NaBe2GaSe4 (I-42m) was studied in ML-DFT (r2SCAN), where its polaron binding energy E_pol (electron) equals 34 meV.

Within ML-r2SCAN+rVV10, H2CrI4 (I-4) is found to have a ΔE_f with SOC of -0.23 eV atom⁻¹.